Estimated by a model fitted to DFT

Calculations on the Cu(Al)–Na(Al) pair in theta-Al2O3 with ML-estimated HSE06 hybrid DFT yield an E_bind (neutral defects, > 0 is attractive) of 0.88 eV.

Calculations on the As(Si)–Y(Si) pair in α-quartz SiO2 with ML-HSE06 hybrid DFT (remark: shallow levels aren't counted) yield a (1+/2+) defect level above the top of the valence band of 0.18 eV.